Cu2La2O2STe (P4mm) by ML-r2SCAN → valence-band separation Ev1 − Ev2 0.001 eV